Estimates, from a fitted model

For each compound: ML-estimated bulk modulus K [gigapascals]; ML-estimated average volume per atom [Å³]; ML-estimated coefficient of thermal conductivity [W/(m K)]
Ba0.92Ni4Sb2.35Sn9.65 = 83 22.6 17.1
MnNi5P = 178 11.40 24.7
V0.75P0.25IF12 = 11.1 14.43 0.94
silver gold oxide Ag3AuO2 = 75 17.07 2.02
YbLiCoFe intermetallic [P63/mmc, #194] = 62 16.75 12.7
BaY0.4Lu1.6O4 = 127 15.22 1.86
MgIn2SO3 = 122 14.48 6.4
Au6Sn5 [C2/c] = 85 21.5 28.8
Cd0.98Be0.02Se = 54 27.7 4.69
B2Ir = 311 9.13 38.6
PrBO3 [C2/c, #15] = 124 12.12 2.88
titanium niobium aluminum nitride TiNbAlN = 187 13.33 25.7